Approximate values from a learned model for possibly hypothetical materials (not simulated directly).

At the ML-r²SCAN+rVV10 level, cubic Ar(100)/hexagonal Ru(10-10) (remark: this method failed a lab check) shows a work of separation of 0.4 J/m².
At the ML-r²SCAN+rVV10 level, C2/c BiO2(111) on P63mc BeO(10-10) (remark: this method failed a lab check) shows a work of separation of 1.2 J/m².
According to ML-r²SCAN+rVV10, rhombohedral Ba3Nb2O8(01-12)/cubic Mg2Sn(111) (remark: this method failed a lab check) has a work of separation of 0.8 J/m².
At the ML-r²SCAN+rVV10 level, P-62m Pd2Si(10-10) on Fd-3m ZnGa2O4(100), fit 3 (remark: this method failed a lab check) shows a work of separation of 2.3 J/m².
At the ML-r²SCAN+rVV10 level, F-43m AlSb(100) on R-3m PtCoO2(0001) (remark: this method failed a lab check) shows a work of separation of 4.5 J/m².
According to ML-r²SCAN+rVV10, β-PbF2(111)/2H-AgAlO2(10-10) (remark: this method failed a lab check) has a work of separation of 0.7 J/m².
At the ML-r²SCAN+rVV10 level, Fm-3m KCl(110) on Fddd Ag2SeO4(011) (remark: this method failed a lab check) shows a work of separation of 0.6 J/m².
At the ML-r²SCAN+rVV10 level, fcc Th(111)/cubic GaAs(111)B (remark: this method failed a lab check) shows a work of separation of 2.7 J/m².